Machine-learning estimates, not calculations

When V(110)/La2Sn2O7(100) is calculated with estimated r2SCAN+rVV10 (remark: this method failed a lab check: work of separation), the W_sep is 3.71 J/m^2.